Output of a DFT surrogate (not calculations).

ML-HSE06 predicts that La on Ba's site in Ba4Sn3O10 (I4/mmm) (remark: further charges may be stable) has a transition level ε(0/+) measured from the VBM of 3.17 eV.